{"formula": "ordered CaYTe0.5Se1.5", "sg": "P63/mmc, no. 194", "xc": "ML-r2SCAN+rVV10", "plasma frequency ω_p [eV]": 2.45}
{"formula": "CsNaAgBr3", "sg": "P21/m", "xc": "ML-r2SCAN+rVV10", "K_0 [GPa]": 16.7}
{"formula": "PtZr2", "sg": "Fm-3m, no. 225", "case": "neutral Zr vacancy defect (Vac_Zr), Zr-rich", "xc": "ML-r2SCAN meta-GGA", "defect formation enthalpy ΔH_f [eV]": 2.43}
{"formula": "HfNi2Ga deposited on Si(110)", "xc": "ML-r2SCAN with HSE06 band edges", "remark": "this method failed a lab check", "barrier height Φ_Bn [eV]": 0.43}
{"formula": "Sc2Cu5Al5 (011)", "sg": "Pmmm, no. 47", "xc": "an ML model of the study of adsorption in HSE06+D4 (starting from r2SCAN+rVV10's structures)", "energy of adsorption of CO from the D4-corrected HSE06 hybrid functional [eV]": -1.72}
{"formula": "SrPdTl2", "sg": "Cmcm", "case": "(021) surface", "xc": "ML-r2SCAN meta-GGA", "E_ads(F) from r2SCAN [eV]": -2.07}
{"formula": "ScBe8In7P8S8", "sg": "P1", "case": "(323) surface", "xc": "ML-r2SCAN meta-GGA", "E_surf [J m-2]": 0.68}
{"formula": "monoclinic Lu2SiO5(11-1) contacted by hexagonal Cd(0001)", "xc": "ML-r2SCAN+rVV10 with HSE06 band edges", "remark": "this method failed a lab check", "barrier height Φ_Bn [eV]": 2.39}
{"formula": "amorphous As37Ge21Se9Te33", "xc": "an ML model of a learned potential", "density [g/cm3]": 4.94}
{"formula": "cubic Si(111) on top of cubic LaP(100)", "xc": "ML-r2SCAN+rVV10", "remark": "this method failed a lab check", "work of separation (WoS) [J m-2]": 1.68}
{"formula": "Hg0.5Cd0.5S/In0.3125Al0.5Ga0.1875As on InP(001)", "xc": "ML-HSE06 with spin–orbit coupling", "remark": "this method failed a lab check", "valence-band offset (first layer minus the second layer) [eV]": -0.72}
{"formula": "Ba3Ta6O11", "sg": "P-3m1, no. 164", "case": "substitutional N on the O site (N_O)", "xc": "ML-r2SCAN with HSE06 band edges", "remark": "further charges may be stable", "ε(0/-) − E_v [eV]": 0.20}
{"formula": "HgGa2SiAs4", "sg": "I-4, no. 82", "xc": "ML-r2SCAN meta-GGA", "E_form [eV/atom]": -0.22}
{"formula": "Yb3Ge5 deposited on O-terminated diamond(001)", "xc": "ML-r2SCAN meta-GGA", "interface energy per unit area [J m-2]": -3.71}
{"formula": "Lu2Nb3TlPC", "sg": "I4/mmm, no. 139", "xc": "ML-r2SCAN meta-GGA", "shear modulus [GPa]": 72}
{"formula": "Ni8Be8H (113)", "sg": "P4/mmm, no. 123", "xc": "ML-r2SCAN meta-GGA", "WF [eV]": 4.87}